Estimates from a network trained on simulations for real and hypothetical materials (not first-principles results).

Ag2AlBa8 (#8); ML-r²SCAN; least unscreened plasma energy over polarisations: 1.1 eV
MgO6Ra2W (#225); ML-r²SCAN; electron polaron binding: 220 meV
AgCl3Cs2 (#62); ML-r2SCAN+rVV10; highest longitudinal phonon frequency at gamma: 207 cm-1
As2Sc3Se (#71); ML-r²SCAN; Young's modulus: 153 GPa
As2In3Li3Rb6Sb4 (#8); ML-r2SCAN+rVV10; electron density of states mass: 0.22 m_e
Co2CuLiNiSi (#194); ML-r²SCAN; hydrostatic bulk modulus: 145 GPa
Cd4O19Ta6 (#197); ML-r²SCAN; ionic permittivity: 55
K2NaMg2Mn3NiO12 (Fmm2); ML-r2SCAN+U; density: 3.5 g/cm³
Co2GaRhSc4 (#166); ML-r²SCAN; transverse sound speed: 3.3 km/s
Li2CuCrF7 (Pnma); ML-r2SCAN+U; hole density of states mass: 17 m_e
LuO8RbW2 (#146); ML-r2SCAN with spin–orbit coupling; conduction spin splitting: 42 meV
Al9ErPt3 (#155); ML-r²SCAN; absorption of a small sphere in water (700 to 1350 nm): 4.6 μm²/μm³
Ba2GaS5Sc (#36), at a temperature of 300 K; ML-r2SCAN+rVV10; heat capacity weighted anharmonic linewidth percent of frequency: 1.7
YZnPd (Imma); ML-r²SCAN; reflectance (550 nm): 56 %
Br3Ca3P (#214); ML-r2SCAN+rVV10; hole density of states mass: 8 m_e
K(110) bonded to Sr-terminated SrVO3(001); ML-r2SCAN+rVV10 (remark: this method failed a lab check); contact angle: 3 degrees